Surrogate-model predictions

monoclinic hafnium(IV) oxide (No. 14), interstitial vanadium diffusion, q=+5; ML-estimated DFT-r2SCAN; migration barrier 2.19 eV